ML-r²SCAN+rVV10 predicts that amorphous As5Si20Te75 (remark: a learned potential made the glass) has a Young's modulus of 16.7 GPa.

ML-DFT-r2SCAN gives WAlSr3N5(100) surface in C2/c a surface energy of 0.95 J/m2.

ML-DFT-r2SCAN gives AuNiRbO6 in P312 an electronic permittivity of 5.86.

ML-r²SCAN+rVV10 gives a film of Pm-3n Mo3Ga(100) on Fm-3m NaBr(100) (remark: this method failed a lab check) a work of separation of 0.69 J/m².

ML-DFT-r2SCAN gives WYN3 in Cmme a mean linear thermal expansion at 300 K of 4.8 ppm/K.

ML-r²SCAN+rVV10 gives amorphous W0.67Sc0.15Si0.14Hf0.04OxNy (N/(N+O) = 0.31) (remark: a learned potential made the glass) a formation energy of -2.07 eV/atom.

ML-r²SCAN+rVV10 with HSE06 band edges gives Fm-3m LaMg3(110) on P42/mnm MnF2(100) (remark: this method failed a lab check) an electron barrier of 1.64 eV.

ML-DFT-HSE06 predicts that VHf3C2 in Cmcm has a predicted band gap of 0.00 eV.

ML-r²SCAN with HSE06's shift predicts that amorphous Se10Si15Te75 (remark: a learned potential made the glass; this method failed a lab check) has a predicted Tauc gap of 0.74 eV.

ML-r²SCAN with hybrid band edges gives a GaN channel with an a-SmGaO3 dielectric (remark: a learned potential made the glass; this method failed a lab check; 4f levels left out) an electron barrier of 1.00 eV.

ML-DFT-r2SCAN gives a-HfO2 with an InY metal gate (remark: a learned potential made the glass; this method failed a lab check) an effective work function of 3.32 eV.

ML-r²SCAN with HSE06 band edges predicts that O vacancy in YPO4 in Cmcm (remark: further charges may be stable) has a transition level above valence band (+1/0) of 2.39 eV.

ML-DFT-r2SCAN predicts that Os2SmB2 in Fddd has a plasma frequency of 2.85 eV.

ML-DFT-r2SCAN predicts that AlYNaBaH9 in Pm has a formation energy of -0.46 eV/atom.

ML-r²SCAN+rVV10 with HSE06 band edges gives F-43m SiC(110) deposited on P63mc InN(10-10) a valence offset (film less substrate) of 0.05 eV.

ML-DFT-PBEsol predicts that Zr4PB4N in P63/mmc has a resistivity at 300 K of 20.3 μΩ cm.

ML-DFT-r2SCAN gives SnHgNa2S4(110) surface in I-4 an ionization potential of 5.87 eV.

ML-HSE06 on a learned potential's paths predicts that Va_O migration in yttrium monoaluminate (YAlO3) in Pmna (ion charge: -2, path: the easiest) has a migration barrier of 0.58 eV.

ML-DFT-r2SCAN predicts that Ho2Ir3Si2 in C2/m has a shear modulus of 80 GPa.

ML-r²SCAN+rVV10 predicts that a film of I41/amd Sn(101) on R-3m Bi2Te3(0001) (remark: this method failed a lab check) has a work of separation of 0.42 J/m².

ML-DFT-r2SCAN predicts that SnBa2 in I4/mmm has a resistivity at 300 K of 107 μΩ cm.

ML-r²SCAN+rVV10 with HSE06 band edges predicts that a Ge dopant on a Se site in ZnCdMg2Se4 in I-42m (growth conditions giving the lowest defect formation energy) (remark: further charges may be stable) has a formation energy with Fermi level in mid gap of 2.96 eV.

an ML model of the study of a defect (r²SCAN+rVV10, against HSE06's band edges) gives a P dopant on a C site in AcCN2Cl in P21/m (remark: further charges may be stable) a defect's formation energy in mid-gap, under the growth that favours it of 2.41 eV.

ML-DFT-r2SCAN predicts that Ga3PSe3 in Cc has a bulk modulus of 48.9 GPa.

an ML model of a dielectric-dependent hybrid + SOC predicts that La0.5Y0.5InO3/KTaO3, (001) orientation, at the in-plane lattice constant of Sr0.5Pb0.5HfO3 (remark: this method failed a lab check) has an electron barrier from the first layer into the second of -1.16 eV.

ML-r²SCAN+rVV10 predicts that trirhenium nonabromide (ReBr3) in R-3m (at T = 300 K) has an isotopically pure lattice thermal conductivity of 0.68 W/(m K).

ML-r²SCAN+rVV10 gives the WSi2(110)/ML PtSe2 contact a unrelaxed work of separation of 1.24 J/m².

ML-DFT-r2SCAN predicts that TiCr3Cd2S8 in R-3m (at T = 300 K) has an isotopically pure lattice thermal conductivity of 8.2 W/(m K).

ML-DFT-HSE06 gives aluminium monosulfide (AlS) in P-3c1 a predicted band gap of 2.23 eV.

ML-r²SCAN+rVV10 gives a single Hf ↔ Se site swap in Hf2Mg2Se6 in R-3 (charge: 0) an energy to exchange two nearby atoms of 8.14 eV.

ML-DFT-r2SCAN predicts that VTi2ScC4 in Cmmm has a bulk modulus of 246 GPa.

ML-r²SCAN+rVV10 gives a neutral vacant Sb site in NiTbSb in Pnma (Sb-rich limit) a formation energy of 4.20 eV.